Estimates for ideal, clean interfaces

Compound & Functional & Remark & Work of separation [J m⁻²] \\
\hline
rock-salt NbN(100)/cubic HfO$_2$(111) stack & ML-r2SCAN+rVV10 & this method failed a lab check: work of separation & 1.53 \\
body-centered cubic V(100)/rhombohedral Cs$_2$O(0001) stack & ML-r2SCAN+rVV10 & this method failed a lab check: work of separation & 0.51 \\